Predictions of a model fitted to DFT for possibly hypothetical materials (not first-principles results):

| formula | space group | system | method | remark | result |
|---|---|---|---|---|---|
| SrIn2O4 | Pnma | Zr on In's site | ML-DD-RSH-CAM | further charges may be stable | donor level (+/0) above Ev 4.7 eV |
| rhombohedral SAs2Se4 | R-3m, rhombohedral | (0001)-oriented surface, from the bulk band edges | ML-r²SCAN+rVV10 | - | ionization potential (IP) 5.2 eV |
| crystalline RhTa–a-SiO2 interface | - | - | ML-r2SCAN | a learned potential made the glass | work per unit area to separate the interface without relaxation 2.1 J m-2 |
| ErFeO3 | Pnma | - | ML-HSE06, on the structure from r²SCAN+U | - | electronic dielectric constant 4.9 |
| tetragonal YBi2O4F | P4/mmm, tetragonal | temp. 300 K | ML-r2SCAN | - | lattice contribution to thermal conductivity in the isotopically pure limit 6 W/m·K |
| Fm-3m NaCl(100)/P6_3mc CdSe(10-10) | - | - | ML-r²SCAN+rVV10 with HSE06 band edges | - | valence band offset (NaCl relative to CdSe) -2.2 eV |
| lepidocrocite-type vanadium oxyhydroxide | Cmc2_1, orthorhombic | (150)-oriented surface, from the bulk band edges | ML-r2SCAN | - | ionization potential (IP) 4.7 eV |
| amorphous Al0.46Si0.32La0.22OxNy (N/(N+O) = 0.5) | - | - | ML-r2SCAN | a learned potential made the glass | static dielectric constant 13 |
| tetragonal NiHf2O6 | P4_2/mnm, tetragonal | - | ML-r²SCAN, quasi-harmonic to first order | - | direction-averaged linear expansion coefficient αL(300 K) computed with the r2SCAN functional 5 ppm/K |
| tetragonal HoGaPd2F28 | P4/nmm, tetragonal | - | ML-r2SCAN | 4f levels left out | estimated electronic band gap 0.8 eV |
| monoclinic Er2ZrS5 | C2/m, monoclinic | (11-3)-oriented surface | ML-r²SCAN+rVV10 | - | γ_surf 0.6 J m-2 |
| FeVO4 | C2/m | interstitial Fe | ML-r²SCAN with HSE06 band edges | further charges may be stable | donor level (+/0) above Ev 2.9 eV |
| hexagonal BiTa7O19 | P-6c2, hexagonal | W_Ta center | ML-r²SCAN with HSE06 band edges | further charges may be stable | acceptor level (0/−) above Ev 3.8 eV |
| R-3m KLaO2(0001)/Fm-3m ZrO2(110) | - | - | ML-r²SCAN+rVV10 with HSE06 band edges | - | valence band offset (KLaO2 relative to ZrO2) 3.0 eV |
| MgGa5O10 | P1 | - | ML-r²SCAN+U | without LO-TO splitting | highest-frequency Γ mode without LO–TO splitting 895 1/cm |
| tetragonal Y2Ga15Ag2 | I4_1/amd, tetragonal | - | ML-r2SCAN | - | average linear thermal expansivity at T = 300 K 19 ppm/K |